Output of a DFT surrogate for possibly hypothetical materials (not first-principles results):

Formula  Space group  Method  Mean electron effective mass [m_e]
MoNbAlO₇  P1  ML-r²SCAN+rVV10  2.3
TiHfMg₂N₄  P2/m  ML-DFT-r2SCAN  0.5
Ti₂ZnBaN₄  Pc  ML-DFT-r2SCAN  1.4
Fe₄OF₈  Cc  ML-r²SCAN+U  33
Ca2ZnCu2NiF12  P43212  ML-r²SCAN+U  29
Cs₂SF₈  Imm2  ML-DFT-r2SCAN  1.5
NpRbCl₆  P3̄1c  ML-r²SCAN+rVV10  18
SnCs₃PS₇  P1̄  ML-r²SCAN+rVV10  2.3
Ba6Zn7F26  C2/m  ML-DFT-r2SCAN  0.5
ZrO5  P21/m  ML-DFT-r2SCAN  1.7
GaSrNaF₆  Imm2  ML-DFT-r2SCAN  0.6
SnZnLa₂Se₅  Cmc2₁  ML-r²SCAN+rVV10  0.6
InMnCuSe₃  C222₁  ML-r²SCAN+rVV10  0.16
Sn₃SrSe₄  Pm  ML-r²SCAN+rVV10  0.25
PuY₂K₃Se₆  C2/m  ML-r²SCAN+rVV10  19
C₁₂H₁₀Br₂O₆  P2₁/c  ML-r²SCAN+rVV10  5